Predictions of a model fitted to DFT for known or invented materials (not simulated directly)

crystal  method  unrelaxed work of separation [J/m²]
CuZn(110)–monolayer TiS<sub>3</sub> interface  ML-r2SCAN+rVV10  0.67
Mo(111)–monolayer GaS interface  ML-r2SCAN+rVV10  2.59
Re(10-10)–monolayer MoSi<sub>2</sub>N<sub>4</sub> interface  ML-r2SCAN+rVV10  0.53
monolayer InSe on Ti(0001)  ML-r2SCAN+rVV10  5.13
NiTe<sub>2</sub>–monolayer PbI<sub>2</sub> interface  ML-r2SCAN+rVV10  0.20
NiTe<sub>2</sub>–monolayer InSe interface  ML-r2SCAN+rVV10  0.27
Sb(01-12)–monolayer PbI<sub>2</sub> interface  ML-r2SCAN+rVV10  0.23
Tl(0001)–monolayer HfSe<sub>2</sub> interface  ML-r2SCAN+rVV10  0.55